Predictions of a model fitted to DFT for real and hypothetical materials (not first-principles results)

We ran ML-r²SCAN on Pd5Cu6Pr6Ba4 (11-20) in P6/mmm, no. 191 and found that its work function is 2.7 eV.